- HfNiAuAl (P-3m1): ML-DFT (r2SCAN) daylight transmission at 10 nm thickness 26 %